Output of a DFT surrogate for known or invented materials.

ML-DFT (r2SCAN) gives copper dissolved at low concentration in bcc Ta a heat of solution from its element of 0.69 eV.

ML-DFT (r2SCAN) predicts that platinum dissolved at low concentration in Zr (P6₃/mmc, no. 194) has a heat of solution from its element of -1.28 eV.